Output of a DFT surrogate for materials that may not exist (not calculations):

ML-r2SCAN+U run on Al3CrO6 (R-3, no. 148), (4-3-11) facet finished: ionisation energy = 5.84 eV
ML-DFT-r2SCAN run on NaAgHfTe3 (P21/m), (10-1) surface finished: ionisation energy = 3.58 eV
ML-DFT-r2SCAN run on Na5NpS5 (C2/m, no. 12), (001) facet finished: ionisation energy = 3.82 eV
ML-DFT-r2SCAN run on GdLiNb2O7 (I-4m2), (001) surface finished: ionisation energy = 6.42 eV
ML-DFT-r2SCAN run on Be2GeB2O7 (Imm2, no. 44), (501) facet finished: ionisation energy = 7.52 eV
ML-DFT-r2SCAN run on Ca3MnSe2O2 (P1), (110) surface finished: ionisation energy = 4.35 eV
ML-DFT-r2SCAN run on C26H38N6Ni (C2/m, no. 12), (10-1) facet finished: ionisation energy = 4.15 eV
ML-r2SCAN+rVV10 run on Mg2NbIr (F-43m), (110) surface finished: ionisation energy = 3.97 eV
ML-r2SCAN+U+rVV10 run on Cs3MnF5 (I4/mcm), (100) surface finished: ionisation energy = 4.24 eV
ML-DFT-r2SCAN run on Li3GaO3 (C2/m, no. 12), (11-1) facet finished: ionisation energy = 5.24 eV
ML-r2SCAN+rVV10 run on RbSr4Sb3O (I4/mcm), (100) surface finished: ionisation energy = 2.45 eV
ML-r2SCAN+rVV10 run on AsSiS3 (R-3, no. 148), (0001) facet finished: ionisation energy = 5.93 eV
ML-DFT-r2SCAN run on Mg3Sc3N5 (R-3m), (0001) surface finished: ionisation energy = 2.99 eV
ML-DFT-r2SCAN run on Hg2CdS3 (P2_1/m, no. 11), (001) facet finished: ionisation energy = 5.87 eV
ML-r2SCAN+rVV10 run on NaReO4 (Fdd2, no. 43), (100) facet finished: ionisation energy = 8.08 eV
ML-r2SCAN+rVV10 run on Cs4TeS (P4/mmm), (001) surface finished: ionisation energy = 2.76 eV